Machine-learning estimates, not calculations

Calculations on the Sn-Ni pair (Sn$_{\mathrm{Hf}}$–Ni$_{\mathrm{i}}$) in monoclinic hafnia (P2$_{1}$/c) with surrogate HSE (remark: shallow levels aren't counted) yield an E(2+/1+) - E$_{VBM}$ of 2.23 eV.
With ML-predicted HSE, we obtain for Be on C's site next to In on Si's site in 4H-SiC (P63mc) (remark: shallow levels aren't counted) an acceptor ionization energy (0/1-) of 1.02 eV.